A fitted model's guesses for real and hypothetical materials (not calculations).

When SiGe (Ge content 28.125%)/Si0.84375Ge0.125Sn0.03125, strained to Ge (001) is calculated with ML-HSE06+SOC (remark: this method failed a lab check), the barrier height for holes going from Si0.71875Ge0.28125 to Si0.84375Ge0.125Sn0.03125 is 0.0 eV. When Si0.6875Ge0.3125/Si0.5Ge0.5 on Si0.25Ge0.75(001) is calculated with ML-HSE06+SOC (remark: this method failed a lab check), the barrier height for holes going from Si0.6875Ge0.3125 to Si0.5Ge0.5 is -0.1 eV. When In0.1875Al0.125Ga0.6875As/In0.1875Al0.625Ga0.1875P, strained to GaAs (001) is calculated with ML-HSE06+SOC (remark: this method failed a lab check), the barrier height for holes going from In0.1875Al0.125Ga0.6875As to In0.1875Al0.625Ga0.1875P is 0.7 eV. We ran ML-HSE06+SOC on GaAsSb (Sb content 12.5%)/InGaAs (In content 12.5%), strained to GaAs (110) (remark: this method failed a lab check) and found that its barrier height for holes going from GaAs0.875Sb0.125 to In0.125Ga0.875As is 0.2 eV. When InAlAs (In content 43.75%)/GaPSb (Sb content 81.25%), strained to InP (001) is calculated with ML-HSE06+SOC (remark: this method failed a lab check), the barrier height for holes going from In0.4375Al0.5625As to GaP0.1875Sb0.8125 is -0.9 eV. We ran ML-HSE06+SOC on AlAsP (P content 12.5%)/ZnSeTe (Te content 18.75%), strained to In0.8125Al0.1875P (001) (remark: this method failed a lab check) and found that its barrier height for holes going from AlAs0.875P0.125 to ZnSe0.8125Te0.1875 is 0.2 eV. When GaAs/Al0.8125Ga0.1875As0.875P0.125, strained to Si0.5Ge0.5 (110) is calculated with ML-HSE06+SOC (remark: this method failed a lab check), the barrier height for holes going from GaAs to Al0.8125Ga0.1875As0.875P0.125 is 0.6 eV. We ran ML-HSE06+SOC on GaSb/In0.6875Ga0.3125P0.5Sb0.5 on GaSb(110) (remark: this method failed a lab check) and found that its barrier height for holes going from GaSb to In0.6875Ga0.3125P0.5Sb0.5 is 0.4 eV. When InGaP (In content 25%)/AlAsP (P content 25%), strained to GaAs (001) is calculated with ML-HSE06+SOC (remark: this method failed a lab check), the barrier height for holes going from In0.25Ga0.75P to AlAs0.75P0.25 is 0.3 eV. We ran ML-HSE06+SOC on In0.125Al0.6875Ga0.1875N/AlN, strained to Al0.35Ga0.65N (0001) (remark: this method failed a lab check) and found that its barrier height for holes going from In0.125Al0.6875Ga0.1875N to AlN is 0.3 eV. When SiGe (Ge content 96.875%)/ZnS0.3125Se0.5Te0.1875, strained to Al0.8125Ga0.1875As (001) is calculated with ML-HSE06+SOC (remark: this method failed a lab check), the barrier height for holes going from Si0.03125Ge0.96875 to ZnS0.3125Se0.5Te0.1875 is 1.3 eV. When InGaAs (In content 93.75%)/ZnMgTe (Zn content 75%), strained to InP (001) is calculated with ML-HSE06+SOC (remark: this method failed a lab check), the barrier height for holes going from In0.9375Ga0.0625As to Zn0.75Mg0.25Te is 0.1 eV. We ran ML-HSE06+SOC on Ge/Al0.3125Ga0.6875As0.25P0.75, strained to GaAs (110) (remark: this method failed a lab check) and found that its barrier height for holes going from Ge to Al0.3125Ga0.6875As0.25P0.75 is 1.0 eV. When In0.4375Ga0.5625As0.5625P0.4375/In0.125Al0.625Ga0.25As0.125P0.875, strained to GaAs (001) is calculated with ML-HSE06+SOC (remark: this method failed a lab check), the barrier height for holes going from In0.4375Ga0.5625As0.5625P0.4375 to In0.125Al0.625Ga0.25As0.125P0.875 is 0.6 eV. When GaSb/InAlAs (In content 75%), strained to GaSb (110) is calculated with ML-HSE06+SOC (remark: this method failed a lab check), the barrier height for holes going from GaSb to In0.75Al0.25As is 0.7 eV. When In0.125Al0.3125Ga0.5625N/In0.25Al0.625Ga0.125N, strained to GaN (0001) is calculated with ML-HSE06+SOC (remark: this method failed a lab check), the barrier height for holes going from In0.125Al0.3125Ga0.5625N to In0.25Al0.625Ga0.125N is 0.1 eV. When In0.1875Ga0.8125As0.6875Sb0.3125/In0.8125Al0.1875As0.875Sb0.125, strained to InP (001) is calculated with ML-HSE06+SOC (remark: this method failed a lab check), the barrier height for holes going from In0.1875Ga0.8125As0.6875Sb0.3125 to In0.8125Al0.1875As0.875Sb0.125 is 0.1 eV. When Zn0.125Cd0.875S0.125Se0.875/In0.1875Ga0.8125As0.9375Sb0.0625, strained to InP (001) is calculated with ML-HSE06+SOC (remark: this method failed a lab check), the barrier height for holes going from Zn0.125Cd0.875S0.125Se0.875 to In0.1875Ga0.8125As0.9375Sb0.0625 is -1.0 eV. When In0.375Ga0.625As0.125Sb0.875/AlGaSb (Al content 31.25%), strained to InP (001) is calculated with ML-HSE06+SOC (remark: this method failed a lab check), the barrier height for holes going from In0.375Ga0.625As0.125Sb0.875 to Al0.3125Ga0.6875Sb is 0.2 eV. We ran ML-HSE06+SOC on InAs0.375P0.625/Hg0.125Mg0.875S on GaAs(001) (remark: this method failed a lab check) and found that its barrier height for holes going from InAs0.375P0.625 to Hg0.125Mg0.875S is 2.0 eV. When Sn/In0.375Al0.25Ga0.375As0.5625P0.4375 on InP(110) is calculated with ML-HSE06+SOC (remark: this method failed a lab check), the barrier height for holes going from Sn to In0.375Al0.25Ga0.375As0.5625P0.4375 is 0.8 eV. We ran ML-HSE06+SOC on InAlP (In content 12.5%)/In0.125Al0.3125Ga0.5625As0.625P0.375, strained to GaAs (001) (remark: this method failed a lab check) and found that its barrier height for holes going from In0.125Al0.875P to In0.125Al0.3125Ga0.5625As0.625P0.375 is -0.5 eV. When GaAs/AlGaAs (Al content 43.75%), strained to In0.0625Al0.9375P (001) is calculated with ML-HSE06+SOC (remark: this method failed a lab check), the barrier height for holes going from GaAs to Al0.4375Ga0.5625As is 0.3 eV. We ran ML-HSE06+SOC on GaAsSb (Sb content 75%)/GaSb, strained to In0.423Ga0.577As (110) (remark: this method failed a lab check) and found that its barrier height for holes going from GaAs0.25Sb0.75 to GaSb is -0.2 eV. When Si0.75Ge0.15625Sn0.09375/SiGe (Ge content 37.5%), strained to GaAs (110) is calculated with ML-HSE06+SOC (remark: this method failed a lab check), the barrier height for holes going from Si0.75Ge0.15625Sn0.09375 to Si0.625Ge0.375 is 0.0 eV. We ran ML-HSE06+SOC on ZnMgS (Zn content 18.75%)/ZnSe, strained to GaAs (001) (remark: this method failed a lab check) and found that its barrier height for holes going from Zn0.1875Mg0.8125S to ZnSe is -1.4 eV. We ran ML-HSE06+SOC on In0.4375Ga0.5625As/Al0.5Ga0.5Sb on In0.49Ga0.51As(001) (remark: this method failed a lab check) and found that its barrier height for holes going from In0.4375Ga0.5625As to Al0.5Ga0.5Sb is -0.7 eV. We ran ML-HSE06+SOC on In0.8125Al0.1875As0.5625P0.4375/AlAs0.5Sb0.5 on Al0.9375Ga0.0625As(001) (remark: this method failed a lab check) and found that its barrier height for holes going from In0.8125Al0.1875As0.5625P0.4375 to AlAs0.5Sb0.5 is -0.3 eV. We ran ML-HSE06+SOC on Cd0.5625Mg0.4375S0.375Se0.625/GaP, strained to GaAs (001) (remark: this method failed a lab check) and found that its barrier height for holes going from Cd0.5625Mg0.4375S0.375Se0.625 to GaP is -1.0 eV. We ran ML-HSE06+SOC on GaAsSb (Sb content 12.5%)/ZnSe, strained to GaP0.6875Sb0.3125 (001) (remark: this method failed a lab check) and found that its barrier height for holes going from GaAs0.875Sb0.125 to ZnSe is 1.1 eV. When AlGaAs (Al content 37.5%)/GaAsP (P content 6.25%), strained to AlAs0.75P0.25 (001) is calculated with ML-HSE06+SOC (remark: this method failed a lab check), the barrier height for holes going from Al0.375Ga0.625As to GaAs0.9375P0.0625 is -0.2 eV. When In0.1875Al0.8125Sb/In0.5625Al0.3125Ga0.125As0.5Sb0.5 on GaSb(001) is calculated with ML-HSE06+SOC (remark: this method failed a lab check), the barrier height for holes going from In0.1875Al0.8125Sb to In0.5625Al0.3125Ga0.125As0.5Sb0.5 is 0.1 eV.